Machine-learning estimates for materials that may not exist (not first-principles results).

ML-r2SCAN+U shifted to the HSE06 gap gives Al2VSi4PO16 (space group P2/c) a predicted excess of the optical onset over the energy gap of 0.090 eV. ML-r²SCAN gives La3GdMg3In (space group C2/m) a R(450 nm) of 57.5 %. ML-r2SCAN+U predicts that CaLuInF6 (space group P312) has a band gap pressure coefficient of -188 meV/GPa. ML-r²SCAN gives RbNi12Be8CdAs4 (space group I-4) an Im ε_inter at ħω = 1 eV of 31.3.